Throughout this document, values are a machine-learned model's estimates of what the named functional would produce, not calculations or measurements. Some random noise has been added.

At the surrogate r2SCAN level, the interfacial segregation energy for the Hf_i defect at the buried interface of Pt3Si-covered Ge(001) (remark: an idealized interface) is -2.5 eV.
If surrogate r2SCAN is used for the Mo3Ge/Si(001) heterointerface hosting substitutional Be on the Si site (remark: an idealized interface), the resulting bulk-to-interface transfer energy (dopant energy at the best interface site minus that in the semiconductor) is -1.8 eV.
Property: neutral-state binding energy; system: a defect pair in SiGe, ordered as zinc blende (the real alloy is random) with a single Mg atom replacing Si next to Mn on the Si sublattice; surrogate HSE06 value: 0.5 eV.
This section concerns an interface between Pd (fcc) and Ge(001) containing substitutional Si (remark: an idealized interface), whose interface segregation energy (referenced to the dopant inside the semiconductor, negative if the best interface site attracts it) in surrogate r2SCAN is -0.5 eV.
Checked the surrogate HSE06 neutral-pair binding energy (positive when the pair is more stable than its separate neutral parts) for one N atom in place of a host Si atom with substitutional Be on the Si site as its nearest neighbour in Si (Fd-3m) and got about 1.95 eV.
Surrogate r2SCAN interfacial segregation energy (energy at the preferred interface site, taking the semiconductor interior as zero) for an extra vanadium atom between lattice sites placed at the YSi (CrB type)-on-Ge(001) interface (remark: an idealized interface): about -2.3 eV.
For the impurity-modified work of separation of the Ca(111)/N-ended ε-Fe2N-type Ta2N(11-21) junction incorporating 9.8 atoms/nm² of C (remark: not checked against measurements), surrogate r2SCAN yields 0.6 J/m².
Here the trapping energy (energy released when the neutral cluster binds one more neutral interstitial) for an interstitial Ni atom attached to the dopant-decorated vacancy MgV in Ge is given by surrogate HSE06 as 2.05 eV.
For the binding energy (energy released when two neutral defects form a neutral pair) of a pair of adjacent defects in Si (Fd-3m) comprising substitutional vanadium and interstitial Ru, surrogate HSE06 yields 1.42 eV.
The surrogate HSE06 value of the binding energy for the first-neighbour pair formed by interstitial Co and substitutional C on the Ge site in germanium (remark: all defects neutral) is 0.61 eV.
At the surrogate HSE06 level, the pair binding strength (energy by which the neutral pair lies below its separate neutral constituents) for Pd at an interstitial site immediately neighbouring a single Si atom replacing O in ZnO is 3.07 eV.
As for the Bi-on-Si substitution at the plane of contact between TiCu and Si(001) (remark: an idealized interface), the bulk-to-interface transfer energy (dopant energy at the best interface site minus that in the semiconductor) with surrogate r2SCAN comes out at -0.72 eV.
Surrogate r2SCAN+rVV10 predicts the work of separation (relaxed, with the impurity staying on whichever surface gives the lower energy) for Ti(0001) on SnO2(110) (rutile structure) with H at 9.3 atoms per nm² trapped beneath the film (remark: this method failed a lab check: a work of adhesion's change between two substrates) to be 5.5 J/m2.
With the surrogate r2SCAN+rVV10 functional, the film-substrate work of separation (including relaxation, with the impurity remaining on the surface where it is more stable) for TaN-ended ε-TaN-type TaN(11-21) covered first with 1.1e15 P atoms per square centimetre and then with Cr(110) (remark: this method has passed no lab check, and failed one on pairs that react) works out to 2.0 J/m².
Entry for an overlayer of RuAl(110) on α-MoB-type MoB(112) with a sheet density of 2.6e14 B atoms per cm² at the buried interface (remark: this method has passed no lab check, and failed one on pairs that react): surrogate r2SCAN+rVV10 work of separation after relaxation = 4.2 J/m2.
For the binding energy (cost of moving the two defects far apart, all species neutral) of one In atom in place of a host Si atom directly beside Br on the C sublattice in 3C-SiC, surrogate HSE06 yields 3.0 eV.
